# Estimates from a network trained on simulations for real and hypothetical materials (not simulated directly)

Within ML-HSE06, C₁₄H₉Cl₂N₃O₃S (No. 2) is found to have an estimated smallest direct band-gap energy E_g,dir of 3.05 eV.